an Y2Ir2In(11-1) slab (C2/c) was studied in ML-r²SCAN, where its E_vac − EF equals 3.53 eV.
Within ML-r2SCAN+rVV10, a HfCoPt2(103) slab (P4/mmm) is found to have an E_vac − EF of 4.56 eV.
Within ML-r²SCAN, a Zr5S8(001) slab (C2/m) is found to have an E_vac − EF of 3.62 eV.
Within ML-r²SCAN, a Ba12In3Ir2Au(100) slab (Imm2) is found to have an E_vac − EF of 2.29 eV.